Surrogate-model predictions

Task: estimate the ML-r2SCAN+rVV10 result for tetragonal Mo5Ge3(100)/body-centered cubic Nb(100).
Answer: work per unit area to separate the interface into two free surfaces 3.36 J m⁻²

Task: estimate the ML-r2SCAN+rVV10 result for P42/mnm IrO2(100) on Fm-3m GdSb(100).
Answer: work per unit area to separate the interface into two free surfaces 3.24 J m⁻²

Q: What does ML-r2SCAN+rVV10 give for cubic LaZn(100)/calcium ferrite-type SrIn2O4(001) (remark: this method failed a lab check: work of separation)?
A: The work per unit area to separate the interface into two free surfaces is 2.24 J m⁻².

Q: What does ML-r2SCAN+rVV10 give for Fe2P-type Pd2Si(0001)/orthorhombic Si2N2O(100) (remark: this method failed a lab check: work of separation)?
A: The work per unit area to separate the interface into two free surfaces is 2.43 J m⁻².

Q: What does ML-r2SCAN+rVV10 give for Fm-3m HoTe(100) on Fm-3m SrSe(100) (remark: this method failed a lab check: work of separation)?
A: The work per unit area to separate the interface into two free surfaces is 0.86 J m⁻².

Task: estimate the ML-r2SCAN+rVV10 result for rhombohedral AgScO2(01-12)/rhombohedral Sr2NI(10-11).
Answer: work per unit area to separate the interface into two free surfaces 0.61 J m⁻²

Task: estimate the ML-r2SCAN+rVV10 result for R-3m RbLuO2(0001) on P-3m1 La2O2S(0001).
Answer: work per unit area to separate the interface into two free surfaces 0.22 J m⁻²

Q: What does ML-r2SCAN+rVV10 give for Fm-3m Co2MnSn(110) on Cmcm CrB(111)?
A: The work per unit area to separate the interface into two free surfaces is 4.13 J m⁻².

Task: estimate the ML-r2SCAN+rVV10 result for cubic ScPd3(110)/cubic MgAl2O4(100) (remark: this method failed a lab check: work of separation).
Answer: work per unit area to separate the interface into two free surfaces 2.62 J m⁻²

Task: estimate the ML-r2SCAN+rVV10 result for B2 ThTe(110)/hexagonal Mg(0001).
Answer: work per unit area to separate the interface into two free surfaces 1.15 J m⁻²

Q: What does ML-r2SCAN+rVV10 give for orthorhombic ScGe2(010)/orthorhombic SiS2(010) (remark: this method failed a lab check: work of separation)?
A: The work per unit area to separate the interface into two free surfaces is 0.73 J m⁻².

Task: estimate the ML-r2SCAN+rVV10 result for Be(0001) on NiGe(210) (MnP structure) (remark: this method has passed no lab check, and failed one on pairs that react).
Answer: reversible work per unit area to separate the interface into two free surfaces 2.66 J m⁻²

Q: What does ML-r2SCAN+rVV10 give for P-3m1 Ni2In3(01-11) on Fm-3m HgF2(110) (remark: this method failed a lab check: work of separation)?
A: The work per unit area to separate the interface into two free surfaces is 2.01 J m⁻².

Q: What does ML-r2SCAN+rVV10 give for P21/m ZrTe3(10-1) on I-42d ZnSnP2(110) (remark: this method failed a lab check: work of separation)?
A: The work per unit area to separate the interface into two free surfaces is 0.72 J m⁻².

Task: estimate the ML-r2SCAN+rVV10 result for tetragonal NbTe4(110)/orthorhombic InI(001) (remark: this method failed a lab check: work of separation).
Answer: work per unit area to separate the interface into two free surfaces 0.25 J m⁻²

Q: What does ML-r2SCAN+rVV10 give for F-43m CdSe(100) on Ibam SiSe2(010)?
A: The work per unit area to separate the interface into two free surfaces is 0.34 J m⁻².

Task: estimate the ML-r2SCAN+rVV10 result for Pnma PtSi(011) on I-42d CuInS2(103) (remark: this method failed a lab check: work of separation).
Answer: work per unit area to separate the interface into two free surfaces 1.64 J m⁻²

Task: estimate the ML-r2SCAN+rVV10 result for the Ca(001)/SnO2(101) interface (remark: this method failed a lab check: a work of adhesion's change between two substrates).
Answer: reversible work per unit area to separate the interface into two free surfaces 3.37 J m⁻²

Task: estimate the ML-r2SCAN+rVV10 result for Fd-3m LaMg2(111) on R-3m Sr3P2O8(0001) (remark: this method failed a lab check: work of separation).
Answer: work per unit area to separate the interface into two free surfaces 0.6 J m⁻²

Task: estimate the ML-r2SCAN+rVV10 result for P63/mmc TiSe(10-10) on P2/c InNbO4(11-1) (remark: this method failed a lab check: work of separation).
Answer: work per unit area to separate the interface into two free surfaces 1.51 J m⁻²

Q: What does ML-r2SCAN+rVV10 give for Pnnm Ti2Se(100) on P42/mmc PtS(101) (remark: this method failed a lab check: work of separation)?
A: The work per unit area to separate the interface into two free surfaces is 3.07 J m⁻².

Task: estimate the ML-r2SCAN+rVV10 result for 3C-Ag(110)/rhombohedral Pd20Te7(01-12).
Answer: work per unit area to separate the interface into two free surfaces 2.07 J m⁻²

Task: estimate the ML-r2SCAN+rVV10 result for cubic NbO(110)/face-centered cubic Pd(100).
Answer: work per unit area to separate the interface into two free surfaces 2.92 J m⁻²

Task: estimate the ML-r2SCAN+rVV10 result for rhombohedral PdCoO2(0001)/trigonal TiS2(0001) (remark: this method failed a lab check: work of separation).
Answer: work per unit area to separate the interface into two free surfaces 2.75 J m⁻²